Estimates for ideal, clean interfaces

cubic HoN(100)/rhombohedral NaHF₂(011̄2)
functional: ML-r²SCAN+rVV10
W_sep: 0.64 J/m²

P4bm Ba2TiSi2O8(100) on Pnnm OsP2(010)
functional: ML-r²SCAN+rVV10
W_sep: 0.99 J/m²

cubic Ac(110)/rhombohedral Ba₃As₂O₈(011̄2)
functional: ML-r²SCAN+rVV10
remark: this method failed a lab check: work of separation
W_sep: 1.14 J/m²

Cu(111)/KCl(001) interface
functional: ML-r²SCAN+rVV10
remark: this method failed a lab check: a work of adhesion's change between two substrates
W_sep: 0.37 J/m²

Pm-3m FeRh(110) on P63/mmc V2GaC(0001)
functional: ML-r²SCAN+rVV10
W_sep: 4.79 J/m²

monoclinic TaSe₃(102̄)/rhombohedral Sb₂Te₂Se(0001)
functional: ML-r²SCAN+rVV10
remark: this method failed a lab check: work of separation
W_sep: 0.22 J/m²

Ru(0001)/VSi-terminated V₃Si(001) interface
functional: ML-r²SCAN+rVV10
remark: this method has passed no lab check, and failed one on pairs that react
W_sep: 5.77 J/m²

Im-3m Li(110) on I4/mcm Nb5Ge3(101)
functional: ML-r²SCAN+rVV10
W_sep: 1.97 J/m²

Pm-3m YbPd(110) on Pnma P2O5(100)
functional: ML-r²SCAN+rVV10
remark: this method failed a lab check: work of separation
W_sep: 0.97 J/m²

tetragonal WSi₂(101)/orthorhombic Pd₂B(110)
functional: ML-r²SCAN+rVV10
W_sep: 2.69 J/m²

hexagonal NbN(101̄0)/orthorhombic ScAlN₂(110) [wurtzite (10-10)]
functional: ML-r²SCAN+rVV10
remark: this method failed a lab check: work of separation
W_sep: 1.55 J/m²

cubic Co(111)/tetragonal Ta₂Ni(211)
functional: ML-r²SCAN+rVV10
W_sep: 4.85 J/m²

P21/c NdS2(100) on F-43m ZnSe(100)
functional: ML-r²SCAN+rVV10
W_sep: 0.92 J/m²

Hf(0001)/TiSi-terminated Ti₅Si₃(101̄1) interface
functional: ML-r²SCAN+rVV10
remark: this method has passed no lab check, and failed one on pairs that react
W_sep: 3.55 J/m²

cubic Pd(111)/hexagonal InGaO₃(0001)
functional: ML-r²SCAN+rVV10
remark: this method failed a lab check: work of separation
W_sep: 1.19 J/m²

cubic V₃Ge(111)/cubic CaF₂(111)
functional: ML-r²SCAN+rVV10
remark: this method failed a lab check: work of separation
W_sep: 1.52 J/m²

Fm-3m Fe3Si(111) on Pm-3m Ca3SnO(110)
functional: ML-r²SCAN+rVV10
remark: this method failed a lab check: work of separation
W_sep: 1.66 J/m²

cubic Cu(110)/orthorhombic ZnGeN₂(010)
functional: ML-r²SCAN+rVV10
remark: this method failed a lab check: work of separation
W_sep: 2.07 J/m²

cubic YRh₂(111)/hexagonal Ti₃SiC₂(0001)
functional: ML-r²SCAN+rVV10
W_sep: 4.57 J/m²

cubic LaH₂(111)/orthorhombic MoGe₂(001)
functional: ML-r²SCAN+rVV10
W_sep: 2.3 J/m²

tetragonal YSi₂(101)/TiSi₂(111) [Fddd]
functional: ML-r²SCAN+rVV10
W_sep: 2.03 J/m²

cubic HfIr₃(110)/cubic Cu(111)
functional: ML-r²SCAN+rVV10
W_sep: 3.94 J/m²

hexagonal HfB₂(0001)/hexagonal Cd(0001)
functional: ML-r²SCAN+rVV10
W_sep: 3.45 J/m²

C2/c Ba2ZnO3(001) on Pm-3m TlBr(100)
functional: ML-r²SCAN+rVV10
W_sep: 0.62 J/m²

rhombohedral Ti₅Al₂C₃(0001)/tetragonal HfO₂(101)
functional: ML-r²SCAN+rVV10
remark: this method failed a lab check: work of separation
W_sep: 2.47 J/m²

orthorhombic Y₄C₅(010)/cubic Pd(100)
functional: ML-r²SCAN+rVV10
W_sep: 3.69 J/m²

tetragonal TaTe₄(110)/cubic LaSb(100)
functional: ML-r²SCAN+rVV10
W_sep: 0.54 J/m²

cubic LaH₂(110)/W(110) [Pm3̄n]
functional: ML-r²SCAN+rVV10
W_sep: 2.22 J/m²

Zr(0001) on KMgF3(110) (cubic perovskite structure)
functional: ML-r²SCAN+rVV10
remark: this method failed a lab check: a work of adhesion's change between two substrates
W_sep: 0.96 J/m²

cubic HoRh(111)/cubic Li₃Sb(111)
functional: ML-r²SCAN+rVV10
remark: this method failed a lab check: work of separation
W_sep: 1.86 J/m²

hexagonal V₂GaC(0001)/hexagonal ThIr₅(101̄0)
functional: ML-r²SCAN+rVV10
W_sep: 5.62 J/m²

cubic Ir(111)/cubic HoTl(111)
functional: ML-r²SCAN+rVV10
W_sep: 3.73 J/m²